A fitted model's guesses for materials that may not exist (not simulated directly)

ML-r2SCAN+rVV10 run on Hf2Rh3 (R3c) finished: bulk modulus = 202 GPa
ML-r²SCAN run on P solute in Cu at 750 K finished: free energy of segregation to grain boundaries = -0.84 eV
ML-HSE06 + SOC run on In0.875Al0.125As0.1875P0.8125/AlGaP (25% Al) interface, (110) orientation, at the in-plane lattice constant of GaSb (remark: this method failed a lab check) finished: hole barrier from the first layer into the second = -0.21 eV
ML-r2SCAN+rVV10 with HSE06 band edges run on cubic BaZrO3(100) contacted by tetragonal CoPt(001) (remark: this method failed a lab check) finished: electron barrier = 1.41 eV
ML-HSE run on Ba6Ga7O16 (C2/m) finished: predicted band gap = 1.62 eV
ML-r²SCAN run on olivine-type GeMg2Se4 finished: static dielectric constant = 10.5
ML-r2SCAN with hybrid band edges run on amorphous La0.8Ta0.2O1.7 on monolayer WSe2 (remark: a learned potential made the glass; this method failed a lab check) finished: electron barrier = 2.92 eV
ML-r²SCAN run on CuNiTe2 (P-3m1) finished: predicted band gap = 0.00 eV
ML-r²SCAN run on AlAs4CuSi2 (Pc) finished: electronic permittivity by r2SCAN = 11.9
ML-r²SCAN run on largely disordered Ca3Ir in contact with a-HfO2, with 4.5 interfacial O atoms per nm² (remark: a learned potential made the glass) finished: unrelaxed work of separation = 3.17 J/m²
ML-BEEF-vdW, on RPBE's structures run on CuPdTi(110) surface (I4mm) finished: adsorption energy of N by BEEF-vdW = -0.98 eV
ML-r2SCAN+rVV10 run on amorphous Si0.324C0.676:H (29 at.% H, 1.668 g/cc) (remark: a learned potential made the glass) finished: Young's modulus = 80 GPa
ML-r²SCAN run on FeGeSc(0001) surface (P-62m) finished: surface energy = 1.87 J/m²
ML-HSE06 + SOC run on In0.3125Ga0.6875As0.75Sb0.25/AlSb interface, (001) orientation, at the in-plane lattice constant of GaSb (remark: this method failed a lab check) finished: hole barrier from the first layer into the second = 0.20 eV
ML-r2SCAN+rVV10 run on Bi3InS6 (Cmc2_1) finished: formation energy = -0.48 eV per atom
ML-r²SCAN run on amorphous aluminum silicon oxide (Al0.63Si0.37O1.685) (remark: a learned potential made the glass) finished: formation energy = -3.03 eV/atom
ML-r²SCAN run on C2Pb7(0001) surface (R-3m) finished: surface energy = 0.17 J/m²
ML-r2SCAN+rVV10 run on amorphous In65Hf27Zn8 oxide (remark: a learned potential made the glass) finished: Young's modulus = 115 GPa
ML-r2SCAN+D3 run on amorphous Ga37S42Te21 (remark: a learned potential made the glass) finished: formation energy = -0.50 eV/atom
an ML model of a dielectric-dependent hybrid + SOC run on NaTa0.5Sb0.5O3/KNb0.5Sb0.5O3 interface, (001) orientation, at the in-plane lattice constant of K0.5Ag0.5Ta0.75Sb0.25O3 (remark: this method failed a lab check) finished: hole barrier from the first layer into the second = -0.10 eV
ML-r²SCAN run on MnO6Sb2Sc (P-1) finished: predicted band gap = 1.33 eV
ML-r2SCAN+rVV10 run on Ru(0001)/single-layer h-BN junction finished: unrelaxed work of separation = 0.46 J/m²
ML-r²SCAN run on TiV12N3 (P-1), (01-1) surface finished: surface energy = 2.76 J/m²
ML-r2SCAN+rVV10 run on cubic TaIr3(100) on monoclinic ZrSe3(001) (remark: this method failed a lab check) finished: work of separation = 2.30 J/m²